Surrogate-model predictions for real and hypothetical materials (not calculations).

- Sc$_2$WO$_6$ in C2/c: ML-r²SCAN hole effective mass m$_p$* 2.51 m0
- RbNaSe$_2$O$_7$ in P-1, point defect Li$_{\mathrm{i}}$: ML-r²SCAN+rVV10 with HSE06 band edges (remark: further charges may be stable) (+/0) thermodynamic transition level above the valence band edge 3.86 eV
- Ca(OH)Br (calcium hydroxybromide) in Pnma, point defect Na$_{\mathrm{Ca}}$, growth conditions giving the lowest defect formation energy: ML-r²SCAN+rVV10 with HSE06 band edges (remark: further charges may be stable) formation energy for E$_F$ in the middle of the band gap 0.34 eV
- Ge$_2$As$_2$Se$_6$ in P2$_1$/c, point defect N$_{\mathrm{Se}}$, growth conditions giving the lowest defect formation energy: ML-r²SCAN+rVV10 with HSE06 band edges (remark: further charges may be stable) formation energy for E$_F$ in the middle of the band gap 2.33 eV
- amorphous Si71Mg25Ti4 oxynitride with 19% N: ML-r²SCAN (remark: a learned potential made the glass) per-atom formation energy -2.53 eV atom⁻¹
- Y$_3$Hf$_5$AlIn$_7$Ru$_8$ in P1: ML-r²SCAN plasma frequency ω$_p$ 1.94 eV
- Zn$_{0.25}$Mg$_{0.75}$S$_{0.4375}$Te$_{0.5625}$–Hg$_{0.0625}$Cd$_{0.9375}$S$_{0.25}$Se$_{0.75}$ heterointerface on a (001) CdS$_{0.125}$Se$_{0.875}$ substrate: ML-HSE06 + SOC (remark: this method failed a lab check) ΔE$_v$ (Zn$_{0.25}$Mg$_{0.75}$S$_{0.4375}$Te$_{0.5625}$ relative to Hg$_{0.0625}$Cd$_{0.9375}$S$_{0.25}$Se$_{0.75}$) 0.21 eV
- ZrC2 in Cmcm, C migration by the interstitial mechanism, path: the easiest: ML-r²SCAN on a learned potential's paths barrier height for migration 1.03 eV